ML-r2SCAN+U predicts that SrNaCr(PO₄)₂ in P1̄, #2 has a distance to the next valence band of its spin of 0.03 eV.
ML-r2SCAN+U predicts that NaBiNiF6 in P-31c has a distance to the next valence band of its spin of 0.00 eV.
ML-r2SCAN predicts that CrSbS in P2₁3, #198 has a distance to the next valence band of its spin of 0.05 eV.
ML-r2SCAN+U gives Cu₃Be₂O₅ in Pmmm, #47 a distance to the next valence band of its spin of 0.03 eV.
ML-r2SCAN+U predicts that Sr₂Co₅F₁₄ in I4/mcm, #140 has a distance to the next valence band of its spin of 0.00 eV.
ML-r2SCAN+U gives CaV₄CuO₁₂ in C2/c, #15 a distance to the next valence band of its spin of 0.18 eV.
ML-r2SCAN+U predicts that CuCoAs₂O₇ in P1, #1 has a distance to the next valence band of its spin of 0.16 eV.
ML-r2SCAN predicts that SrIn₃CuSe₆ in Cmc2₁, #36 has a distance to the next valence band of its spin of 0.01 eV.
ML-r2SCAN predicts that Rb₃LiNp₂S₆ in C2/m, #12 has a distance to the next valence band of its spin of 0.00 eV.
ML-r2SCAN+U gives CuNi(SeO₄)₂ in C2/m, #12 a distance to the next valence band of its spin of 0.29 eV.
ML-r2SCAN gives CaMnSiS4 in I-4 a distance to the next valence band of its spin of 0.12 eV.
ML-r2SCAN+U gives Mn3TiSb2(AsO4)6 in P1 a distance to the next valence band of its spin of 0.15 eV.
ML-r2SCAN+U gives Pr₂NiHfO₆ in P2/m, #10 a distance to the next valence band of its spin of 0.00 eV.
ML-r2SCAN predicts that LaV₄Bi₆Te₃O₂₆ in P1, #1 has a distance to the next valence band of its spin of 0.37 eV.
ML-r2SCAN+rVV10 gives ReH₄RuCl₂ in P1, #1 a distance to the next valence band of its spin of 0.08 eV.
ML-r2SCAN gives BaMg₃Zn₁₄MoO₂₁ in P2₁/c, #14 a distance to the next valence band of its spin of 0.01 eV.
ML-r2SCAN+rVV10 gives CrPSe₃Te in P1, #1 a distance to the next valence band of its spin of 0.12 eV.
ML-r2SCAN gives Ba₂Cu₂LaF₁₁ in P3₂, #145 a distance to the next valence band of its spin of 0.00 eV.
ML-r2SCAN+U+rVV10 gives CsMnIn₂Br₅ in I4/mcm, #140 a distance to the next valence band of its spin of 0.04 eV.
ML-r2SCAN predicts that PbOsP2O7 in C2 has a distance to the next valence band of its spin of 0.31 eV.
ML-r2SCAN+U predicts that CaLaCrSnO6 in Pc has a distance to the next valence band of its spin of 0.00 eV.
ML-r2SCAN gives K₂Fr₂IrO₄ in P2₁/c, #14 a distance to the next valence band of its spin of 0.00 eV.
ML-r2SCAN predicts that Li₃Ag₂USe₆ in C2/m, #12 has a distance to the next valence band of its spin of 0.11 eV.
ML-r2SCAN predicts that Ca₂RhRuO₆ in P2₁, #4 has a distance to the next valence band of its spin of 0.01 eV.